* Cl$_{6}$IrNiTl [P312, #149]: ML-r2SCAN+U+rVV10 electron band mass 9.0 mₑ
* Al$_{3}$Pt on amorphous HfSiO$_{4}$, with 7 interfacial O atoms per nm²: ML-DFT (r2SCAN) (remark: a learned potential made the glass; this method failed a lab check) metal gate effective work function 3.87 eV
* O$_{4}$Sb$_{2}$Zn [C2/m, #12]: ML-r2SCAN and r2SCAN+rVV10 ε(0) 17.5
* In0.375Ga0.625As0.875Sb0.125/In0.1875Al0.8125As0.25Sb0.75 on GaSb(001): ML-HSE06 with spin–orbit coupling (remark: this method failed a lab check) conduction band offset ΔE$_{c}$ (positive if lower in the first layer) 1.26 eV